H(i) in sinoite (disilicon dinitride oxide) was studied in an ML model of the study of a defect (r²SCAN, against HSE06's band edges) (remark: further charges may be stable), where its defect formation energy E_f (E_F at midgap, most favorable chemical potentials) equals 2.1 eV. AgMg(110)/silicon nitride (10−10) (α-silicon nitride type) was studied in ML-r²SCAN+rVV10 (remark: this method failed a lab check), where its reversible work per unit area to separate the interface into two free surfaces equals 2.1 J/m^2. Within ML-r²SCAN with HSE06 band edges, AlGaN2(0001) with a TaIr overlayer (remark: this method failed a lab check) is found to have an n-SBH of 1.7 eV. Within ML-r²SCAN+U+rVV10, tungsten(IV) fluoride [#14] is found to have an estimated band gap of 2.1 eV. Within ML-r²SCAN, Li7Ba6Cu3MgGe4Si2S24 [P2] is found to have a modulus of elasticity in shear of 24 GPa. Within ML-r²SCAN on a learned potential's paths, Ni migration by the vacancy mechanism in Al3Ni5C5O2 [R-3m] (path: the easiest) is found to have a barrier height for migration of 1.7 eV. Within an ML model of a learned potential, amorphous Ta16.9Y16.3O66.8 is found to have a density ρ of 6.1 g cm⁻³. Within ML-r²SCAN, the barium niobium oxide Ba4Nb6O13 [#99] is found to have an incompressibility of 170 GPa. Cu3Pt on an a-SiO2 substrate was studied in ML-r²SCAN (remark: a learned potential made the glass; this method failed a lab check), where its effective work function equals 4.3 eV. Ca7In3Pd2RhAu4 [P3m1] was studied in ML-r²SCAN, where its heat of formation equals -0.7 eV/atom. Within ML-r²SCAN, the (010) surface of AuYMo2O8 [P2/c] is found to have an ionization potential (IP) of 6.5 eV. Within ML-r²SCAN, Hf3Ta3GaRh [Immm] is found to have a plasma frequency of 3.7 eV. Al(Zr) in zirconium(IV) oxide [#14] was studied in an ML model of the study of a defect (r²SCAN, against HSE06's band edges) (remark: further charges may be stable), where its defect formation energy E_f (E_F at midgap, most favorable chemical potentials) equals 1.3 eV. Within ML-r²SCAN with HSE06 band edges, interstitial N in YScGaN3 [Cc] (remark: further charges may be stable) is found to have a (0/1-) charge transition level above the VBM of 1.7 eV. Within ML-r²SCAN, the hafnium tin oxide Hf2SnO [#82] is found to have an electrical resistivity at 300 K of 66 μΩ·cm. Within ML-r²SCAN+rVV10 with HSE06 band edges, a B3 beryllium telluride (110)/monoclinic arsenic telluride (001) stack, coincidence cell 2 is found to have a VBO (film relative to the substrate) of -0.3 eV. Within ML-r²SCAN, the (211) surface plane of praseodymium yttrium oxide Pr3YO6 [#206] (remark: 4f levels left out) is found to have an ionization potential (IP) of 4.4 eV. Within ML-r²SCAN+rVV10, SrAg2GeO4 [#23] is found to have a modulus of elasticity in shear of 27 GPa. Mg6Al7FeCo4 intermetallic [#119] was studied in ML-r²SCAN, where its incompressibility equals 82 GPa. Zn(Bi) in Zn2BiSbO6 [#12] was studied in ML-r²SCAN with HSE06 band edges (remark: further charges may be stable), where its (0/1-) charge transition level above the VBM equals 0.8 eV. the barium copper silicide Ba2CuSi3 [#191] was studied in ML-r²SCAN+rVV10, where its modulus of elasticity in shear equals 46 GPa. Within ML-r²SCAN+rVV10, amorphous Ge42Zr32Al26 oxide (remark: a learned potential made the glass) is found to have a density ρ of 4.4 g cm⁻³. The (010) surface of Sc2GaMg [Cmcm] was studied in an ML model of the study of adsorption in HSE06 (starting from r²SCAN+rVV10's structures), where its energy of oxygen adsorption with the Heyd–Scuseria–Ernzerhof (HSE06) functional equals -2.1 eV. K5ScO4 [Pmmn] was studied in ML-r²SCAN, where its effective mass of holes equals 9 m_0.